## monolayer antimonene/Pt(110)
ML-r²SCAN+rVV10 with HSE06 band edges results
remark: this method failed a lab check
n-type SBH: 1.0 eV

## monolayer GeS/Os(0001)
ML-r²SCAN+rVV10 with HSE06 band edges results
remark: this method failed a lab check
n-type SBH: 0.9 eV

## monolayer GaS on VS2
ML-r²SCAN+rVV10 with HSE06 band edges results
remark: this method failed a lab check
n-type SBH: 2.0 eV

## monolayer Sb2Te3/Rh(100)
ML-r²SCAN+rVV10 with HSE06 band edges results
remark: this method failed a lab check
n-type SBH: -0.1 eV

## monolayer Bi2Te3 on Cd(10-10)
ML-r²SCAN+rVV10 with HSE06 band edges results
remark: this method failed a lab check
n-type SBH: -0.7 eV

## monolayer HfSe2 on Ir(111)
ML-r²SCAN+rVV10 with HSE06 band edges results
remark: this method failed a lab check
n-type SBH: 0.4 eV

## monolayer ZrNCl on HfTe2
ML-r²SCAN+rVV10 with HSE06 band edges results
remark: this method failed a lab check
n-type SBH: 0.3 eV

## monolayer PdS2/Cr(110)
ML-r²SCAN+rVV10 with HSE06 band edges results
remark: this method failed a lab check
n-type SBH: 1.1 eV

## monolayer HfSe2/Mo(111)
ML-r²SCAN+rVV10 with HSE06 band edges results
remark: this method failed a lab check
n-type SBH: 0.2 eV

## monolayer GeS/Pt3Sn(111)
ML-r²SCAN+rVV10 with HSE06 band edges results
remark: this method failed a lab check
n-type SBH: 1.2 eV

## monolayer ZrS2/Rh(100)
ML-r²SCAN+rVV10 with HSE06 band edges results
remark: this method failed a lab check
n-type SBH: 0.7 eV

## monolayer BiOBr/Hf(10-10)
ML-r²SCAN+rVV10 with HSE06 band edges results
remark: this method failed a lab check
n-type SBH: -0.7 eV

## monolayer ZrSe3/Re(10-10)
ML-r²SCAN+rVV10 with HSE06 band edges results
remark: this method failed a lab check
n-type SBH: 0.2 eV

## monolayer α-In2Se3 (tetrahedral In down)/TiN(100)
ML-r²SCAN+rVV10 with HSE06 band edges results
remark: this method failed a lab check
n-type SBH: -0.1 eV

## monolayer PdSe2/Ti3C2Cl2
ML-r²SCAN+rVV10 with HSE06 band edges results
remark: this method failed a lab check
n-type SBH: 0.9 eV

## monolayer SnSe2/In(001)
ML-r²SCAN+rVV10 with HSE06 band edges results
remark: this method failed a lab check
n-type SBH: 0.0 eV